# Machine-learning estimates for materials that may not exist

[ML-TASK] orthorhombic Cs2RbNp3O12 [Ccce]: estimated E_g = 1.3 eV
[ML-r2SCAN] rhombohedral CaCu3 [R-3m], (0001)-oriented surface: WF = 2.7 eV
[ML-r2SCAN+rVV10] cubic Zr3GeO8 [P-43m]: B_0 = 240 GPa
[ML-r2SCAN+rVV10] rhombohedral KYTe2 [R-3m], 300 K: κ_L (isotopically pure) = 4 W/(m K)
[ML-HSE06] monoclinic KNiSbO4 [Cm]: electronic dielectric constant = 3.2
[an ML model of a dielectric-dependent hybrid with spin–orbit coupling] junction between β-AlInO3 and β-Al0.25Ga1.75O3, strained to β-Al0.5Ga1.5O3 (−201) (remark: this method failed a lab check): VBM of β-AlInO3 relative to β-Al0.25Ga1.75O3 = 0.4 eV
[ML-r2SCAN] monoclinic ScZr11N16 [C2/m], (001)-oriented surface: WF = 5.5 eV
[ML-r2SCAN+rVV10] orthorhombic MgBe3Te2Se2 [Pmn21], 300 K: κ_L (isotopically pure) = 23 W/(m K)
[ML-r2SCAN with HSE06's shift] melt-quenched amorphous Ag0.07Sb0.45Se0.48 (remark: a learned potential made the glass; this method failed a lab check): estimated E_g (Tauc) = 0.8 eV
[ML-r2SCAN] PdSn7O16 [P1], (010) surface: surface energy γ = 1.4 J/m2
[ML-HSE06] monoclinic GaCrS3 [C2/c]: electronic dielectric constant = 7.1
[an ML model of a learned potential] amorphous Al60Si40 oxynitride with 12% N: density = 2.7 g cm⁻³
[ML-r2SCAN+rVV10] melt-quenched amorphous Nb0.54La0.24Al0.22O2.04 (remark: a learned potential made the glass): density = 4.9 g cm⁻³
[ML-r2SCAN] orthorhombic ordered CdTe0.8S0.2 [Imm2]: r2SCAN high-frequency relative permittivity = 7.2
[ML-r2SCAN with HSE06's shift] melt-quenched amorphous zirconium calcium silicon oxynitride (Ca/(Zr+Ca+Si) = 0.27, Si/(Zr+Ca+Si) = 0.18, N/(N+O) = 0.17) (remark: a learned potential made the glass; this method failed a lab check): estimated E_g (Tauc) = 4.0 eV
[ML-r2SCAN+rVV10] P6/mmm HfB2(10-11) on Fd-3m Si(110) (remark: this method failed a lab check): work of separation per unit area = 2.8 J/m2